This document contains no calculations or measurements, only machine-learned estimates of what each named method would give. Some random noise has been added.

What does ML-predicted r2SCAN give for the interface segregation energy (lowest-energy interface site minus semiconductor bulk site) of the Zr_i defect at the interface of Si(001) with an overlayer of amorphous Y0.8Al0.2O1.5 (remark: an idealized interface; a learned potential made the glass)? -2.8 eV.
Q: What is the ML-predicted HSE06 neutral binding energy (referenced to the two isolated neutral defects, positive if pairing is favoured) for substitutional Ta on the Zn site next to the As-on-Zn substitution in ZnTe (F-43m)? A: 1.0 eV.
In the case of the first-neighbour pair formed by the N interstitial and an extra vanadium atom between lattice sites in zinc-blende InP (remark: all defects neutral), the defect-pair binding energy from ML-predicted HSE06 is 3.3 eV.
In ML-predicted HSE06, the trap binding energy (last interstitial only, all species neutral, positive if trapped) associated with a single Ru interstitial attached to a dopant-vacancy complex of composition SnV in silicon is 3.38 eV.
Within the ML-predicted HSE06 approximation, the pair stabilization energy (energy saved by combining two neutral defects into a neutral complex) for substitutional Te on the Se site immediately neighbouring substitutional Sr on the Zn site in ZnSe takes the value 0.08 eV.
The bulk-to-interface transfer energy (dopant energy at the best interface site minus that in the semiconductor) that ML-predicted r2SCAN assigns to As on the Si sublattice where amorphous Zr0.9Al0.1O1.95 meets Si(001) (remark: an idealized interface; a learned potential made the glass) is -0.5 eV.
The ML-predicted r2SCAN separation energy per unit area (after relaxation, impurity kept on the side that minimizes the energy) for Os(0001) in contact with C54-type TiSi2(010) across an interface containing an amount of N equivalent to 0.69 ML (remark: not checked against measurements) is about 1.7 J/m2.
For the binding energy for a single Li adatom next to Sb occupying one Se site in monolayer WSe2 (remark: all defects neutral), the ML-predicted HSE06 value is 1.9 eV.
Q: What is the ML-predicted r2SCAN minimum segregation energy (interface minus semiconductor interior, at the most favourable site) for the Sb_Si substitutional defect located at the Si(001)/RhGa (relaxed from COD 1540930) boundary (remark: an idealized interface)? A: about -0.7 eV.
With the ML-predicted HSE06 functional, the binding energy for the first-neighbour pair formed by a single As atom replacing Si and C at a site normally held by Ge in SiGe (remark: all defects neutral) works out to about -0.19 eV.
